| crystal | space group | system | method | remark | result |
|---|---|---|---|---|---|
| SrHg(100)/Ba2PdF6(100) | - | - | ML-r²SCAN+rVV10 | this method failed a lab check | work of separation W_sep 2.21 J/m2 |
| amorphous Ca59B34C7 | - | - | ML-DFT (r2SCAN) | a learned potential made the glass | mass per unit volume 2.05 g/cm3 |
| nickel subsulfide (10-11)/NbRh3(100) | - | - | ML-r²SCAN+rVV10 | this method failed a lab check | work of separation W_sep 3.28 J/m2 |
| GaScNd3N5 | Cmc21 | - | ML-r²SCAN+rVV10 | - | me* 0.45 m_0 |
| In5NbC9 | R-3m | - | ML-DFT (r2SCAN) | - | bulk elastic modulus 105 GPa |
| RuGa15Te16 | R3m | - | ML-r²SCAN+rVV10 | - | estimated E_gap 0.29 eV |
| tungsten disulfide monolayer on a nickel ditelluride electrode | - | - | ML-r²SCAN+rVV10 | - | rigid work of separation 0.29 J/m2 |
| a-Si0.7P0.3O2.15 on a gallium phosphide substrate | - | - | ML-r²SCAN with hybrid band edges | a learned potential made the glass; this method failed a lab check | electron barrier height 3.45 eV |
| a-Ta0.59Ga0.28Bi0.13O2.09 | - | - | ML-r²SCAN+rVV10 | a learned potential made the glass | mass per unit volume 7.18 g/cm3 |
| MoSi2N4 monolayer on a hafnium(0001) electrode | - | - | ML-r²SCAN+rVV10 with HSE06 band edges | this method failed a lab check | electron barrier height 0.14 eV |
| In8Al5Cs24O27 | P21/m | - | ML-DFT (r2SCAN) | - | estimated E_gap 0.00 eV |
| monolayer BiOBr on RhTe2 | - | - | ML-r²SCAN+rVV10 | - | rigid work of separation 0.23 J/m2 |
| Ti2ZrO5 | C2/c | at 300 K | ML-r²SCAN+U | - | isotopically pure lattice thermal conductivity 7.0 W/m-K |
| (301)-oriented Mn24Fe5 surface | I4/mmm | - | ML-RPBE | - | RPBE-calculated hydrogen adsorption energy ΔE_H* -0.64 eV |
| Y2C2Se | C2/c | - | ML-DFT (r2SCAN) | - | ρ(300 K) 65 uOhm cm |
| lithium niobate (LiNbO3) | R3c | - | ML-DFT (r2SCAN) | - | G 66 GPa |